Task: estimate the ML-r2SCAN with HSE06's shift result for melt-quenched amorphous titanium tantalum silicon aluminum oxide (Ta/(Ti+Ta+Si+Al) = 0.36, Si/(Ti+Ta+Si+Al) = 0.05, Al/(Ti+Ta+Si+Al) = 0.04) (remark: a learned potential made the glass; this method failed a lab check).
Answer: predicted Tauc gap 4.22 eV

Q: What does ML-r2SCAN, from the Fermi surface give for RhTc in Pm-3m?
A: The mean plasma frequency is 8.54 eV.